Surrogate-model predictions

θ-Al2O3, W_Al–V_Al complex carrying total charge 0; ML-estimated r2SCAN; migration barrier: 3.29 eV
zinc-blende GaP, complex of substitutional Ag on the Ga sublattice and an Y_Ga substitution; ML-HSE06 (remark: shallow levels aren't counted); transition level below conduction band (0/-1): 1.9 eV